Machine-learning estimates, not calculations

At the ML-estimated HSE06 level, a vacancy of Hf next to a vacancy of Hf in polar orthorhombic HfO2 (remark: shallow levels aren't counted) shows a 0/-1 level relative to the VBM of 1.62 eV.

At the surrogate HSE06 level, a single Cd atom replacing Ga in the first coordination shell of Fe occupying one Ga site in β-Ga2O3 (remark: shallow levels aren't counted) shows a transition level above valence band (+1/0) of 0.64 eV.

According to ML-r2SCAN, Cr on interstitial sites carrying total charge +2 in wurtzite ZnO has a kinetic barrier to long-range diffusion of 0.8 eV.

At the surrogate HSE06 level, substitutional Si on the C sublattice beside Cl in place of one Si atom in 4H-SiC shows a pair binding energy (Cl_Si(-2) + Si_C(0) → Cl_Si–Si_C(-2)) of 1.72 eV.

At the ML-estimated r2SCAN level, Pt(i) in the +1 charge state in monoclinic ZrO2 shows a rate-limiting migration barrier of 2.88 eV.

At the ML-predicted HSE06 level, Ta on Hf's site next to Ta on Zr's site in HfZrO4 (space group Pc) (an ordered alloy) shows a binding energy for Ta_Hf(+1) + Ta_Zr(+1) → Ta_Hf–Ta_Zr(+2) of 0.04 eV.

According to estimated HSE06, the 1NN complex of a single Al vacancy with C at a site normally held by O in α-Al2O3 (remark: shallow levels aren't counted) has a transition level above valence band (+5/+3) of 1.12 eV.

At the ML-predicted HSE06 level, the 1NN complex of Mg at a site normally held by Si with a single Ge atom replacing Si in silicon shows a binding energy for all-neutral constituents of 0.31 eV.

According to surrogate HSE06, Ti substituting for Ga immediately neighbouring the F_N substitutional defect in wurtzite GaN (remark: shallow levels aren't counted) has a ε(+3/+2) measured down from the conduction band edge of 1.74 eV.

According to ML-estimated HSE06, the nearest-neighbour pair of C on the N sublattice and a single K interstitial in wurtzite AlN (space group P63mc) has a binding energy (positive if they attract) (Fermi level at mid-gap) of 0.92 eV.

At the surrogate r2SCAN level, Si_S with a neighbouring V_S [+2] in ZnS (zinc-blende) shows a hopping barrier for long-range diffusion of 1.7 eV.

According to surrogate HSE06, the complex formed by a substitutional Ti dopant and a substitutional vanadium dopant in diamond (C) has a complex binding energy for Ti(C)^+1 + vanadium(C)^+1 → (Ti(C)–vanadium(C))^+2 (isolated defects minus complex) of 1.01 eV.

According to ML-HSE06, O occupying one Si site directly beside As substituting for Ge in zinc-blende SiGe (an ordered alloy) has an energy released by the reaction As_Ge(+1) + O_Si(-2) → As_Ge–O_Si(-1) of 1.6 eV.